Approximate values: calculated results with some random noise added.

The ΔSBH for electrons that approximate HSE06 + spin-orbit coupling assigns to wide sample 9 of the Si0.5Ge0.5/amorphous Ti0.50(Si,Ge)0.50 junction with Ge replaced by Sb at site 7 of atomic plane 2 (neighbour shell of 1 Ti, 2 Ge and 1 Si) is -0.15 eV.
The approximate r2SCAN charge-state transition level (6+/4+) referenced to the VBM for the Al_In–C_O pair in bixbyite In2O3 (Ia-3) (remark: Al_In–C_O(+6) may not be converged) is about 0.72 eV.
Density functional theory with approximate r2SCAN puts the migration barrier for 3D percolation for H_i migration in ordered zincblende Si0.5Ge0.5 (+1 charge state) at 0.37 eV.
The value we adopt for the approximate HSE06 pair binding energy for Fermi energy at the valence band edge (positive means attraction) of the Be_Ga–Si_In pair in CuAu-type In0.5Ga0.5As (an ordered alloy) is about 0.33 eV.
We report the approximate HSE06 charge-state transition level (0/2-) referenced to the VBM for the N_O–H_i pair in monoclinic HfO2 (P21/c) as 4.50 eV.
The table lists the approximate r²SCAN (VASP, on a learned potential's structure, cutoff ev: 450, mesh ang: 32) segregation energy normalised per defect for a Σ11(113) grain boundary in Ir with N in hole 1, in a 2-fold cell as about 0.2 eV.
At the approximate r2SCAN level, the dopant–vacancy binding energy (positive for a bound pair) for Pt-vacancy-assisted migration of Pt-site Nb in Pt (remark: The lowest form has the vacancy as far from the guest as the definition allows, so they may repel, and be kept together only by the definition) is about 0.1 eV.
If you need the charge-state transition level (3-/4-) referenced to the VBM for the Ge_Al–Mg_Al pair in α-Al2O3 (R-3c) (remark: some electrons of Ge_Al–Mg_Al(-3) may be the host's own; some electrons of Ge_Al–Mg_Al(-4) may be the host's own), approximate HSE06 gives about 8.1 eV.
For the Be_Si–Mg_Si pair in 4H-SiC, the pair binding energy for neutral defects (positive means attraction) at the approximate HSE06 level of theory is about 0.2 eV.
If approximate r²SCAN+rVV10 with HSE06 band edges is used for the 2D heterostructure PtSTe/PtTe2, the resulting electron barrier from PtTe2 into PtSTe is 0.2 eV.
For the Al_Si–La_Hf pair in zircon-type HfSiO4 (remark: Al_Si–La_Hf can rearrange into a lower defect), the pair binding energy for Fermi energy at the valence band edge (positive means attraction) expected from approximate HSE06 is -0.18 eV.
Q: What is the approximate r²SCAN+rVV10 with HSE06 band edges hole barrier from WTe2 into PtSe2 for the 2D heterostructure PtSe2/WTe2 (remark: this method failed a lab check: barrier for holes)? A: 1.22 eV.
